Estimates, from a fitted model

# ML-estimated thermal conductivity κ [W/m·K]; ML-estimated indentation hardness [gigapascals]; ML-estimated Debye temperature [K]; ML-estimated formation enthalpy [eV atom⁻¹]
Sm2ZrO5 | 2.60, 8.8, 433, -3.8
YbCuAs1.92P0.08 | 9.8, 3.47, 227, -0.77
CeFe2.4Ni1.6P12 | 8.5, 10.7, 608, -0.61
Ga2 Rh1 | 21.9, 5.2, 356, -0.57
Ag1 K3 Te2 | 1.09, 0.488, 142, -1.0
O8 Rb1 Tm1 W2 | 2.57, 4.68, 302, -2.7
Rb6 Sb4 Sn3 | 0.89, 1.17, 137, -0.43
Ca0.7Fe0.3O | 4.36, 6.0, 511, -2.7
Pt2Ru | 86, 1.32, 356, 0.01
TlBr0.97B0.03 | 0.391, 0.168, 109, -0.8
Cs2RuF6 | 1.00, 2.03, 174, -2.6
Mn2.94GeSe0.06 | 6.6, 5.4, 385, -0.16
KMnGa (P4/nmm) | 3.58, 1.80, 229, -0.12
Ag1 Al5 S8 | 2.33, 3.59, 341, -1.2
NiSbO | 28.9, 7.5, 335, -0.8
Ti0.4Pb0.6O0.9S0.1 | 3.84, 3.76, 230, -2.0
Ce1 Rh4 Sb12 | 2.63, 5.3, 259, -0.47
Ba3 Ca1 Cu1 O6 | 1.44, 6.5, 331, -2.5
NbCu3Se0.04S3.96 (P-43m) | 3.92, 3.29, 290, -0.72
Co2 Fe1 S4 | 5.3, 4.57, 412, -0.54
Ag3NbS3.51Se0.49 (P-43m) | 0.76, 1.63, 182, -0.52
Cs4 Eu1 I6 | 0.61, 0.466, 103, -1.8
CoBi6W2O16 (C2) | 1.21, 3.86, 270, -1.6
In1 Se3 Si1 (P-3) | 1.30, 1.97, 199, -0.59